Estimated by a model fitted to DFT

Crystal  Functional  Remark  Work of separation [J/m²]
α-Ga (100) on cubic hafnium nitride (100)  ML-estimated r²SCAN+rVV10  -  1.83
I4/mmm Na4OI2(001) on Fd-3m Ca2Ta2O7(100)  ML-estimated r²SCAN+rVV10  -  0.45
bcc niobium (100) on tetragonal dysprosium oxytelluride (103)  ML-estimated r²SCAN+rVV10  this method failed a lab check: work of separation  2.05
hexagonal Pt<sub>2</sub>Ge (11-21) on tetragonal tantalum phosphide (101)  ML-estimated r²SCAN+rVV10  -  3.19
Fm-3m Ba2MgWO6(100) on F-43m GaP(100)  ML-estimated r²SCAN+rVV10  -  1.54
trigonal tantalum hemicarbide (0001) on rhombohedral yttrium oxyfluoride (0001)  ML-estimated r²SCAN+rVV10  this method failed a lab check: work of separation  0.69
Pn-3m SiC2N4(110) on P213 OsSi(110)  ML-estimated r²SCAN+rVV10  -  1.12
lanthanum (001) bonded to SrO-terminated strontium titanate (001)  ML-estimated r²SCAN+rVV10  this method failed a lab check: a work of adhesion's change between two substrates  1.07
cubic carbon (110) on hexagonal molybdenum ditelluride (0001)  ML-estimated r²SCAN+rVV10  -  0.44
hexagonal Zr<sub>5</sub>Al<sub>3</sub>C (10-10) on cubic aluminum arsenide (110)  ML-estimated r²SCAN+rVV10  this method failed a lab check: work of separation  1.91
CuPd (110) bonded to niobium disilicide (0001)  ML-estimated r²SCAN+rVV10  this method has passed no lab check, and failed one on pairs that react  3.98
cubic Pd<sub>3</sub>Sn (100) on cubic rubidium selenide (111)  ML-estimated r²SCAN+rVV10  this method failed a lab check: work of separation  0.9
hafnium (0001) bonded to lead tungstate (001)  ML-estimated r²SCAN+rVV10  this method failed a lab check: a work of adhesion's change between two substrates  2.6
Pm-3m SrHg(110) on R-3m CuRhO2(10-14)  ML-estimated r²SCAN+rVV10  this method failed a lab check: work of separation  3.13
rhombohedral lanthanum aluminate (01-12) on tetragonal zirconia (001)  ML-estimated r²SCAN+rVV10  -  1.93
Fm-3m Co(111) on Pnnm In4Se3(010)  ML-estimated r²SCAN+rVV10  this method failed a lab check: work of separation  0.91
perovskite Ti<sub>3</sub>AlC (111) on cubic TmMg (110)  ML-estimated r²SCAN+rVV10  -  3.17
rhombohedral arsenic (0001) on tetragonal zinc fluoride (110)  ML-estimated r²SCAN+rVV10  this method failed a lab check: work of separation  0.35
cubic lead sulfide (110) on tetragonal Th<sub>2</sub>N<sub>2</sub>Te (103)  ML-estimated r²SCAN+rVV10  -  0.68
cubic zirconium dodecaboride (100) on tetragonal strontium peroxide (001)  ML-estimated r²SCAN+rVV10  this method failed a lab check: work of separation  4.51
fcc thorium (100) on tetragonal magnesium fluoride (110)  ML-estimated r²SCAN+rVV10  this method failed a lab check: work of separation  0.84
B2 HoRh (110) on pyrite-type palladium diarsenide (100)  ML-estimated r²SCAN+rVV10  -  2.57
hexagonal magnesium (10-10) on cubic SnF<sub>3</sub> (111)  ML-estimated r²SCAN+rVV10  this method failed a lab check: work of separation  1.4
Pm-3m TiRe(111) on Pm-3n Nb3Sn(111)  ML-estimated r²SCAN+rVV10  -  6.29